# Machine-learning estimates for real and hypothetical materials (not calculations)

- GaCo5BAs (P1): ML-r2SCAN meta-GGA mean field temperature 574 K
- ZnCr2ZrSe6 (I41/amd): ML-r2SCAN+rVV10 estimated least direct gap 0.57 eV
- Ba2FePO6 (I4/m): ML-r2SCAN+U hydrostatic bulk modulus 141 GPa